# Predictions of a model fitted to DFT

- (111)-oriented MgMn4O8 surface (No. 2): an ML model of the study of adsorption in HSE06+D4 (starting from r2SCAN's structures) energy change on hydrogen adsorption using the HSE06 hybrid functional with Grimme's D4 dispersion -1.26 eV
- (110)-oriented AlCr5Se8 surface (No. 216): ML-RPBE RPBE adsorption energy of OH -0.42 eV
- (011)-oriented PtSi surface (No. 62): ML-r²SCAN energy of hydrogen adsorption with the regularized-restored SCAN (r²SCAN) functional -0.83 eV
- (010)-oriented Y6Mg5Ge surface (No. 65): ML-r²SCAN energy of hydrogen adsorption with the regularized-restored SCAN (r²SCAN) functional -1.03 eV
- (10-10)-oriented Ba9Ge5 surface (No. 176): ML-r²SCAN energy of hydrogen adsorption with the regularized-restored SCAN (r²SCAN) functional -0.60 eV
- (010)-oriented TiRh6Ga6 surface (No. 71): ML-RPBE adsorption energy of atomic sulfur at the GGA-RPBE level -1.26 eV
- (001)-oriented Ta6CrB2Pt6 surface (No. 15): ML-RPBE adsorption energy of atomic hydrogen at the GGA-RPBE level -0.40 eV
- Ti2Zr5Ge (P-4m2), (112) surface: ML-RPBE adsorption energy of atomic nitrogen at the GGA-RPBE level -2.99 eV
- (100)-oriented Se4O4 surface (No. 15): ML-RPBE adsorption energy of atomic hydrogen at the GGA-RPBE level 0.44 eV
- (102)-oriented In2GaGe surface (No. 123): ML-RPBE adsorption energy of atomic nitrogen at the GGA-RPBE level 0.92 eV
- (010)-oriented AgZnSbO4 surface (No. 14): an ML model of the study of adsorption in HSE06 (starting from r2SCAN's structures) E_ads of H2O (HSE06) -0.84 eV
- (010)-oriented YInO4 surface (No. 13): ML-r²SCAN energy of fluorine adsorption with the regularized-restored SCAN (r²SCAN) functional 0.70 eV
- (023)-oriented ZrTi3 surface (No. 63): ML-r²SCAN energy of hydrogen adsorption with the regularized-restored SCAN (r²SCAN) functional -1.26 eV
- (211)-oriented Nb3Co surface (No. 223): ML-r²SCAN energy of hydrogen adsorption with the regularized-restored SCAN (r²SCAN) functional -1.08 eV
- (111)-oriented Zr15C6N7 surface (No. 65): ML-RPBE adsorption energy of atomic hydrogen at the GGA-RPBE level -0.68 eV
- (0001)-oriented KBa2Bi3O9 surface (No. 164): ML-RPBE adsorption energy of atomic hydrogen at the GGA-RPBE level -1.19 eV
- (10-17)-oriented Ba4Ir2Os3Pt3 surface (No. 166): ML-RPBE adsorption energy of atomic oxygen at the GGA-RPBE level -1.08 eV
- (110)-oriented Ag8Ru8O27 surface (No. 115): ML-r²SCAN energy of hydrogen adsorption with the regularized-restored SCAN (r²SCAN) functional -1.86 eV
- (100)-oriented AcCoC2 surface (No. 38): an ML model of the study of adsorption in HSE06+D4 (starting from r2SCAN's structures) energy change on hydrogen adsorption using the HSE06 hybrid functional with Grimme's D4 dispersion -0.79 eV
- InSbO3 (Pnma), (021) surface: an ML model of the study of adsorption in HSE06 (starting from r2SCAN's structures) ΔE_F* (HSE06) 0.77 eV
- (112)-oriented Sr2Y5Sn3Rh10 surface (No. 123): ML-r²SCAN energy of oxygen adsorption with the regularized-restored SCAN (r²SCAN) functional -1.46 eV
- (110)-oriented GdNi4P2 surface (No. 136): ML-RPBE adsorption energy of atomic hydrogen at the GGA-RPBE level -0.64 eV
- (0001)-oriented InSn6Se8 surface (No. 148): an ML model of the study of adsorption in HSE06+D4 (starting from r2SCAN's structures) energy change on hydrogen adsorption using the HSE06 hybrid functional with Grimme's D4 dispersion -0.29 eV
- RhPd21Bi8Te6 (Cm), (001) surface: an ML model of the study of adsorption in HSE06+D4 (starting from r2SCAN's structures) energy change on hydrogen adsorption using the HSE06 hybrid functional with Grimme's D4 dispersion -0.12 eV
- (100)-oriented NaS2 surface (No. 205): ML-RPBE adsorption energy of atomic hydrogen at the GGA-RPBE level 0.48 eV
- (110)-oriented GdThCN surface (No. 123): an ML model of the study of adsorption in HSE06 (starting from r2SCAN's structures) ΔE_O* (HSE06) -1.10 eV
- (10-11)-oriented MoOs2Ir2 surface (No. 166): ML-RPBE adsorption energy of atomic oxygen at the GGA-RPBE level -0.29 eV
- (10-11)-oriented Au3Po8 surface (No. 148): ML-r²SCAN DFT-r2SCAN CO adsorption energy -0.30 eV
- (001)-oriented CsPd2H2 surface (No. 139): an ML model of the study of adsorption in HSE06+D4 (starting from r2SCAN's structures) energy change on hydrogen adsorption using the HSE06 hybrid functional with Grimme's D4 dispersion 0.09 eV
- (100)-oriented TbDyO3 surface (No. 62): an ML model of the study of adsorption in HSE06 (starting from r2SCAN's structures) E_ads of OH (HSE06) 0.65 eV
- (121)-oriented Y3Cu4Si4 surface (No. 71): an ML model of the study of adsorption in HSE06 (starting from r2SCAN's structures) E_ads of CO (HSE06) -0.96 eV
- (110)-oriented Hf5Te4 surface (No. 87): ML-r²SCAN energy of chlorine adsorption with the regularized-restored SCAN (r²SCAN) functional -2.03 eV